Surrogate-model predictions (not calculations).

crystal, symmetry, case, functional, remark, (+1/0) defect level above the top of the valence band [eV]
AgLuSe2, "P-3m1, #164", Lu self-interstitial (Lu_{i}), ML-r2SCAN with HSE06 band edges, further charges may be stable, 1.80
yttrium niobate, "Pnc2, #30", F incorporated on the O sublattice (F_{O}), ML-r2SCAN with HSE06 band edges, further charges may be stable, 4.12
FrInSe2, "Pbca, #61", In on the Se site (In_{Se}), ML-HSE06, further charges may be stable, 1.61
trirutile magnesium bismuthate, -, Cl incorporated on the O sublattice (Cl_{O}), ML-r2SCAN with HSE06 band edges, further charges may be stable, 1.12
Pt2SnS6, "C2/m, #12", H interstitial defect (H_{i}), ML-DD-RSH-CAM, further charges may be stable, 1.27
HoHSe, P-6m2, N on Se's site, ML-r2SCAN with HSE06 band edges, further charges may be stable; 4f levels left out, 0.34
Cs4AgBiTe, "R3m, #160", Te on the Cs site (Te_{Cs}), ML-r2SCAN with HSE06 band edges, further charges may be stable, 0.41
indium(III) antimonide, "P63mc, #186", Zr incorporated on the In sublattice (Zr_{In}), ML-r2SCAN+rVV10 with HSE06 band edges, further charges may be stable, 0.35
columbite cadmium metatantalate, -, O self-interstitial (O_{i}), ML-r2SCAN with HSE06 band edges, further charges may be stable, 1.30
SrZn2O3, Immm, V on Zn's site, ML-r2SCAN with HSE06 band edges, further charges may be stable, 2.81
YCaPTe, R3m, Mn-for-Y substitution, ML-HSE06, further charges may be stable, 0.01
AgCd2AlS4, "I-42m, #121", Si incorporated on the Al sublattice (Si_{Al}), ML-r2SCAN with HSE06 band edges, further charges may be stable, 2.45
C8H12ClNO6, "P-1, #2", N on the C site (N_{C}), ML-r2SCAN with HSE06 band edges, further charges may be stable, 1.45
Cu2MgSnTe4, I-42m, Cr on Sn's site, ML-r2SCAN+rVV10 with HSE06 band edges, further charges may be stable, 0.01
ScSe2, "C2/m, #12", N incorporated on the Se sublattice (N_{Se}), ML-HSE06, further charges may be stable, 0.06
ZnGa2SiAs4, Pmn21, Si vacancy, ML-r2SCAN with HSE06 band edges, further charges may be stable, 0.38
Bi3InSe6, "Cmc21, #36", F incorporated on the Se sublattice (F_{Se}), ML-r2SCAN+rVV10 with HSE06 band edges, further charges may be stable, 1.33
ZnGa2SiSb4, "Fdd2, #43", Si on the Ga site (Si_{Ga}), ML-r2SCAN with HSE06 band edges, further charges may be stable, 0.82
iron diphosphide, "Pnnm, #58", Se incorporated on the P sublattice (Se_{P}), ML-r2SCAN with HSE06 band edges, further charges may be stable, 1.36
Cs2Li2HfS4, "P42/mcm, #132", S on the Li site (S_{Li}), ML-r2SCAN+rVV10 with HSE06 band edges, further charges may be stable, 1.27
YGa3N4, "P3m1, #156", Si incorporated on the N sublattice (Si_{N}), ML-r2SCAN with HSE06 band edges, further charges may be stable, 1.19
InSiTe3, "P-31m, #162", F incorporated on the Te sublattice (F_{Te}), ML-HSE06, further charges may be stable, 1.00
dicalcium silicide, "Pnma, #62", P incorporated on the Si sublattice (P_{Si}), ML-HSE06, further charges may be stable, 0.69
K3VO3S, "P21/m, #11", Cl incorporated on the O sublattice (Cl_{O}), ML-r2SCAN with HSE06 band edges, further charges may be stable, 2.20